Calculated results with some random noise added

| Formula | Symmetry | Case | Functional | Remark | Result |
|---|---|---|---|---|---|
| ZnTe | - | -1 state of Au(i), zinc-blende | approximate HSE06 | - | long-range migration barrier (in all three dimensions) 0.77 eV |
| Y2O3 | Ia-3 | interstitial hafnium diffusion, bixbyite, charge +4 | approximate r2SCAN | r2SCAN's barrier changed by -0.49 eV from the smaller supercell to the larger, so it may not be converged in the cell's size; In r2SCAN a form with the displaced host atom further from the guest, or the host further rearranged, lies up to 0.4 eV below the lowest compact form | long-range migration barrier (in all three dimensions) 1.87 eV |
| HfO2 | Pca21 | migration of interstitial zirconium, polar orthorhombic, charge +4 | approximate r2SCAN | r2SCAN's barrier changed by +0.48 eV from the smaller supercell to the larger, so it may not be converged in the cell's size | long-range migration barrier (along [0 0 1]) 2.43 eV |
| AlN | P63mc | Zr_Al–V_Al pair with charge -2, wurtzite | approximate r2SCAN | - | kinetic barrier to long-range diffusion (in all three dimensions) 3.28 eV |
| Si | - | +1 state of Zr on interstitial sites, diamond-cubic, unpaired electrons: 3 | approximate r2SCAN | If the spin changes on the way, to 1 unpaired electrons, the barrier in r2SCAN could be as low as 2.15 eV; If the spin changes on the way, to 1 unpaired electrons, the barrier in HSE06 could be as low as 2.20 eV | kinetic barrier to long-range diffusion (in all three dimensions) 2.64 eV |
| zinc-blende BAs | - | mobile interstitial Pd, q = 0 | approximate r2SCAN | - | long-range migration barrier (in all three dimensions) 1.34 eV |
| YF3 | - | Ru in interstitial configuration, q = +1, orthorhombic, unpaired electrons: 1 | approximate r2SCAN | - | hopping barrier for long-range diffusion (along [0 1 0]) 1.43 eV |
| Rh | Fm-3m | C interstitial, fcc | approximate r2SCAN | - | kinetic barrier to long-range diffusion (in all three dimensions) 1.55 eV |